CaCu5 (P6/mmm)
functional: ML-r2SCAN
stiffness coefficient c11: 149 GPa

tetragonal YAu₂Ni₂ (P4/nmm, #129)
functional: ML-r2SCAN
stiffness coefficient c11: 177 GPa

Nb3W (R-3)
functional: ML-r2SCAN
stiffness coefficient c11: 272 GPa

Ga2Ni8Al (P4/mmm)
functional: ML-r2SCAN
stiffness coefficient c11: 264 GPa

orthorhombic Ti₄GeWO₃ (Pmma, #51)
functional: ML-r2SCAN
stiffness coefficient c11: 333 GPa

tetragonal MnGaNbO₆ (P4₂nm, #102)
functional: ML-r2SCAN+U
stiffness coefficient c11: 301 GPa

tetragonal SrLaSc₂Rh (P4/mmm, #123)
functional: ML-r2SCAN
stiffness coefficient c11: 74 GPa

Rb2Sr2US6 (C2/m)
functional: ML-r2SCAN
stiffness coefficient c11: 57 GPa

rhombohedral Ca₂YZn₉ (R-3m, #166)
functional: ML-r2SCAN
stiffness coefficient c11: 117 GPa

monoclinic Sr₃BiAlO₆ (P2₁/c, #14)
functional: ML-r2SCAN
stiffness coefficient c11: 165 GPa

tetragonal CaCu₂Sc₂O₆ (I4/mmm, #139)
functional: ML-r2SCAN
stiffness coefficient c11: 322 GPa

SrBi2PtO6 (R3)
functional: ML-r2SCAN
stiffness coefficient c11: 164 GPa